Q: What does an ML model of a dielectric-dependent hybrid+SOC give for the BaTiO₃/K₀.₅Na₀.₅Ta₀.₅Sb₀.₅O₃ heterojunction, pseudomorphic on NaSbO₃(001) (remark: this method failed a lab check)?
A: The valence band offset ΔEv (positive if lower in K₀.₅Na₀.₅Ta₀.₅Sb₀.₅O₃) is 1.10 eV.

Q: What does an ML model of a dielectric-dependent hybrid+SOC give for the Ba₀.₅Sr₀.₅TiO₃/KNbO₃ heterojunction, pseudomorphic on SrHfO₃(001) (remark: this method failed a lab check)?
A: The valence band offset ΔEv (positive if lower in KNbO₃) is 0.12 eV.

Q: What does an ML model of a dielectric-dependent hybrid+SOC give for Ba0.5Ca0.5HfO3/SrHfO3 on K0.5Na0.5NbO3(001) (remark: this method failed a lab check)?
A: The valence band offset ΔEv (positive if lower in SrHfO₃) is 0.04 eV.

Q: What does an ML model of a dielectric-dependent hybrid+SOC give for the KTaO₃/PbTi₀.₂₅Ge₀.₇₅O₃ heterojunction, pseudomorphic on SrHf₀.₅Ti₀.₅O₃(001) (remark: this method failed a lab check)?
A: The valence band offset ΔEv (positive if lower in PbTi₀.₂₅Ge₀.₇₅O₃) is -0.96 eV.

Q: What does an ML model of a dielectric-dependent hybrid+SOC give for PbSnO3/CaHfO3 on YInO3(001) (remark: this method failed a lab check)?
A: The valence band offset ΔEv (positive if lower in CaHfO₃) is 0.84 eV.

Q: What does an ML model of a dielectric-dependent hybrid+SOC give for the Y₀.₅Bi₀.₅LuO₃/Sr₀.₅Pb₀.₅HfO₃ heterojunction, pseudomorphic on BaHf₀.₇₅Sn₀.₂₅O₃(001) (remark: this method failed a lab check)?
A: The valence band offset ΔEv (positive if lower in Sr₀.₅Pb₀.₅HfO₃) is 0.22 eV.

Q: What does an ML model of a dielectric-dependent hybrid+SOC give for the β-AlIn₀.₂₅Ga₀.₇₅O₃/β-Al₁.₅In₀.₅O₃ heterojunction, pseudomorphic on β-Al₀.₂₅Ga₁.₇₅O₃(010) (remark: this method failed a lab check)?
A: The valence band offset ΔEv (positive if lower in β-Al₁.₅In₀.₅O₃) is 0.16 eV.

Task: estimate the ML model of a dielectric-dependent hybrid+SOC result for the Ba₀.₅Ca₀.₅Zr₀.₇₅Sn₀.₂₅O₃/SrTiO₃ heterojunction, pseudomorphic on BaSnO₃(001) (remark: this method failed a lab check).
Answer: valence band offset ΔEv (positive if lower in SrTiO₃) -0.93 eV